Surrogate-model predictions

We ran ML-estimated r2SCAN+rVV10 on tetragonal ZnSnP₂(110) deposited on cubic KH(110) and found that its W_sep is 1.25 J m⁻².